Machine-learning estimates, not calculations

Formula, Theory, Remark, Work of separation [J m-2]
F-43m CdSe(100) on I-42d AgAlSe2(101), surrogate r2SCAN+rVV10, -, 0.9
P63/mmc Nb4AlC3(0001)/P63mc BeO(0001)A interface, surrogate r2SCAN+rVV10, this method failed a lab check: work of separation, 2.7